Estimated by a model fitted to DFT

According to estimated r2SCAN+rVV10, the monoclinic Ni5Ge3 (110)/cubic SrHg (111) interface has a W_sep of 2 J m-2.
At the estimated r2SCAN+rVV10 level, the cubic BaS (100)/tetragonal GeO2 (100) interface shows a W_sep of 0.6 J m-2.
According to estimated r2SCAN+rVV10, Ni (111) deposited on B-terminated MgB2 (0001) (remark: this method has passed no lab check, and failed one on pairs that react) has a W_sep of 5.1 J m-2.
At the estimated r2SCAN+rVV10 level, the tetragonal NbRu (110)/orthorhombic CaCl2 (110) interface (remark: this method failed a lab check: work of separation) shows a W_sep of 0.8 J m-2.
According to estimated r2SCAN+rVV10, the hexagonal AlN (10-10)/zircon-type TbAsO4 (110) interface has a W_sep of 1.9 J m-2.
At the estimated r2SCAN+rVV10 level, the 3C-Ag (110)/rhombohedral KYS2 (10-14) interface (remark: this method failed a lab check: work of separation) shows a W_sep of 0.9 J m-2.
At the estimated r2SCAN+rVV10 level, the NiAs-type RhTe (10-10)/cubic Si (110) interface (remark: this method failed a lab check: work of separation) shows a W_sep of 2.3 J m-2.
At the estimated r2SCAN+rVV10 level, P6/mmm NbB2(10-11) on Fm-3m InTe(111) shows a W_sep of 1.2 J m-2.
According to estimated r2SCAN+rVV10, the α-Tl (10-11)/hexagonal LaCu2 (10-11) interface has a W_sep of 1.5 J m-2.
At the estimated r2SCAN+rVV10 level, the tetragonal Y2BiO2 (001)/hexagonal PtSn (10-10) interface shows a W_sep of 2.1 J m-2.
According to estimated r2SCAN+rVV10, the hexagonal ZnO (0001)A/rhombohedral YOF (0001) interface has a W_sep of 1 J m-2.
At the estimated r2SCAN+rVV10 level, the MAX-phase Ti2GaN (0001)/tetragonal HfH2 (112) interface shows a W_sep of 3 J m-2.